Machine-learning estimates, not calculations

Compound, Theory, Remark, Work of separation [J m-2]
P-62m Pd2Si(10-10) on Fm-3m Ir(111), estimated r2SCAN+rVV10, -, 4.03
hexagonal ZrB2(10-11) on top of orthorhombic Ca2Ge(001), estimated r2SCAN+rVV10, this method failed a lab check: work of separation, 1.72
Fd-3m ZrMo2(110) on Fd-3m La2Hf2O7(110), estimated r2SCAN+rVV10, this method failed a lab check: work of separation, 1.45
cubic Cu(110) on top of tetragonal Sn(110), estimated r2SCAN+rVV10, -, 2.32
P-6m2 MoP(10-11) on P-6m2 NbN(10-10), estimated r2SCAN+rVV10, -, 2.63
tetragonal InGaP2(001) [zincblende (100)] on top of orthorhombic LaOS(201), estimated r2SCAN+rVV10, -, 0.89
tetragonal Nb4N5(100) on top of orthorhombic NbB(010), estimated r2SCAN+rVV10, -, 3.3
tetragonal WSi2(001) on top of trigonal Ta2C(0001), estimated r2SCAN+rVV10, -, 4.91
W(111) [Im-3m] on top of orthorhombic Na2PtO2(001), estimated r2SCAN+rVV10, this method failed a lab check: work of separation, 1.22
cubic SrCl2(111) on top of rhombohedral CdCl2(0001), estimated r2SCAN+rVV10, -, 0.19
cubic Ag2O(100) on top of tetragonal NiSi3P4(100), estimated r2SCAN+rVV10, -, 2.32
cubic YIr2(111) on top of cubic Cu2O(111), estimated r2SCAN+rVV10, this method failed a lab check: work of separation, 3.19
tetragonal In(110) on top of hexagonal BaAg5(11-21), estimated r2SCAN+rVV10, -, 1.52
orthorhombic PbO(100) on top of tetragonal Li2CN2(101), estimated r2SCAN+rVV10, -, 0.3
Fm-3m ZrB12(111) on P6/mmm SrPd5(10-10), estimated r2SCAN+rVV10, -, 3.94
Sr(001) deposited on diamond-type C(110), estimated r2SCAN+rVV10, this method failed its lab check, 2.23
tetragonal Sn(110) on top of orthorhombic BaTiO3(100), estimated r2SCAN+rVV10, this method failed a lab check: work of separation, 0.63
cubic ScNi2(100) on top of tetragonal InBi(001), estimated r2SCAN+rVV10, -, 2.31
cubic La2O3(110) on top of orthorhombic CaSnO3(001), estimated r2SCAN+rVV10, -, 1.5
Ca(111) on Zr-ended Zr2SnC(0001) (211 MAX structure), estimated r2SCAN+rVV10, "this method has passed no lab check, and failed one on pairs that react", 2.02
RuAl(110) deposited on Ca-ended CaTiO3(010), estimated r2SCAN+rVV10, this method failed a lab check: a work of adhesion's change between two substrates, 1.08
Au(111) on Ti-ended Ti3SiC2(0001) (312 MAX structure), estimated r2SCAN+rVV10, "this method has passed no lab check, and failed one on pairs that react", 4.58
monoclinic TiS3(001) on top of orthorhombic NdScO3(001), estimated r2SCAN+rVV10, -, 0.68
I4/mmm TiAl3(112) on Fm-3m Ir2P(110), estimated r2SCAN+rVV10, -, 4.01
Fd-3m LaRh2(110) on C2/c SrAl4O7(001), estimated r2SCAN+rVV10, this method failed a lab check: work of separation, 1.78
cubic PbS(110) on top of cubic BaSnO3(100), estimated r2SCAN+rVV10, -, 1.11
hexagonal TaB2(10-12) on top of orthorhombic BaAg2(112), estimated r2SCAN+rVV10, -, 2.37
hexagonal Ti(10-10) on top of hexagonal Lu(10-11), estimated r2SCAN+rVV10, -, 3.22
orthorhombic Nb3B4(101) on top of rhombohedral BaSnF6(01-12), estimated r2SCAN+rVV10, this method failed a lab check: work of separation, 1.89
trigonal Se(10-10) on top of hexagonal AlN(10-10), estimated r2SCAN+rVV10, -, 0.75
Co(0001) on HfSi2(111) (C49 structure), estimated r2SCAN+rVV10, "this method has passed no lab check, and failed one on pairs that react", 3.77
orthorhombic Ir3Si4(100) on top of cubic ZnS(100), estimated r2SCAN+rVV10, this method failed a lab check: work of separation, 1.35